Surrogate-model predictions

At the ML-estimated r2SCAN+rVV10 level, AgAuF₄(112) on top of RbLuS₂(0001) shows a work of separation of 0.68 J/m².
According to ML-estimated r2SCAN+rVV10, PtTe₂(0001) on top of ZrNi₃(0001) has a work of separation of 1.95 J/m².
At the ML-estimated r2SCAN+rVV10 level, Ti₂C(111) on top of V(100) shows a work of separation of 4.83 J/m².
At the ML-estimated r2SCAN+rVV10 level, YB₁₂(110) on top of V(110) shows a work of separation of 5.99 J/m².
According to ML-estimated r2SCAN+rVV10, HfGe₂(001) on top of NbPd₃(101) has a work of separation of 3.33 J/m².
According to ML-estimated r2SCAN+rVV10, Hf(0001) on top of hexagonal Co(101̄0) has a work of separation of 4.71 J/m².
At the ML-estimated r2SCAN+rVV10 level, SrMg(110) on top of TmAu(100) shows a work of separation of 2.1 J/m².
According to ML-estimated r2SCAN+rVV10, MoP₂(010) on top of LaH₂(111) has a work of separation of 2 J/m².
At the ML-estimated r2SCAN+rVV10 level, Li(110) on CaTiO3(001) (orthorhombic perovskite structure) (remark: this method failed a lab check: a work of adhesion's change between two substrates) shows a work of separation of 1.28 J/m².
At the ML-estimated r2SCAN+rVV10 level, P63/mmc WSe2(0001) on R-3 BaSnF6(11-20) shows a work of separation of 0.26 J/m².
At the ML-estimated r2SCAN+rVV10 level, ZnPtF₆(011̄2) on top of AgGaTe₂(110) shows a work of separation of 0.4 J/m².
According to ML-estimated r2SCAN+rVV10, V(100) on top of Cu₂GeTe₃(010) has a work of separation of 2.45 J/m².
At the ML-estimated r2SCAN+rVV10 level, PtCoO₂(0001) on top of SbI₃(0001) (remark: this method failed a lab check: work of separation) shows a work of separation of 1.77 J/m².
At the ML-estimated r2SCAN+rVV10 level, Fm-3m ErAs(100) on C2/m Al2O3(100) (remark: this method failed a lab check: work of separation) shows a work of separation of 0.6 J/m².
At the ML-estimated r2SCAN+rVV10 level, AlB₂(101̄1) on top of TbHg(110) shows a work of separation of 2.36 J/m².
According to ML-estimated r2SCAN+rVV10, I4/mmm Ca4Sb2O(001) on F-43m GaN(100) has a work of separation of 2.78 J/m².
According to ML-estimated r2SCAN+rVV10, P-6m2 WC(10-10) on Fm-3m La(111) has a work of separation of 3.86 J/m².
At the ML-estimated r2SCAN+rVV10 level, YbIn(111) on top of δ-NbN(100) shows a work of separation of 1.62 J/m².
At the ML-estimated r2SCAN+rVV10 level, Cmcm Zr3AlN(021) on Cmcm VB(010) shows a work of separation of 4.64 J/m².
At the ML-estimated r2SCAN+rVV10 level, NbTe₂(101̄) on top of ZrSiS(001) shows a work of separation of 0.37 J/m².
According to ML-estimated r2SCAN+rVV10, PtCoO₂(011̄2) on top of InN(112̄0) (remark: this method failed a lab check: work of separation) has a work of separation of 1.89 J/m².
At the ML-estimated r2SCAN+rVV10 level, P4/mbm V3B2(110) on P63mc CdSe(10-10) (remark: this method failed a lab check: work of separation) shows a work of separation of 2.45 J/m².
According to ML-estimated r2SCAN+rVV10, ThGe(100) on top of YMg(100) has a work of separation of 1.98 J/m².
At the ML-estimated r2SCAN+rVV10 level, AuI(001) on top of KrF₂(112) shows a work of separation of 0.19 J/m².
At the ML-estimated r2SCAN+rVV10 level, a Sr(111) coating on V-terminated V₃Si(001) (remark: this method has passed no lab check, and failed one on pairs that react) shows a work of separation of 1.62 J/m².
At the ML-estimated r2SCAN+rVV10 level, Au(111) on top of MoB(001) shows a work of separation of 2.73 J/m².
According to ML-estimated r2SCAN+rVV10, MgS(100) on top of BaTe₂(101) has a work of separation of 0.42 J/m².
According to ML-estimated r2SCAN+rVV10, Sn(100) on Zr-ended SrZrO3(101) (orthorhombic perovskite structure) (remark: this method failed a lab check: a work of adhesion's change between two substrates) has a work of separation of 0.67 J/m².
According to ML-estimated r2SCAN+rVV10, Cu(110) on top of Ni₃Si(100) has a work of separation of 4.25 J/m².
At the ML-estimated r2SCAN+rVV10 level, PdSi(111) on top of Fe₃Al₂Si₄(001) shows a work of separation of 3.81 J/m².
At the ML-estimated r2SCAN+rVV10 level, Cr₃C(010) on top of Ta₂C(101̄0) shows a work of separation of 6.83 J/m².
According to ML-estimated r2SCAN+rVV10, BaNbO₃(100) on top of SrHfO₃(101) (remark: this method failed a lab check: work of separation) has a work of separation of 2.91 J/m².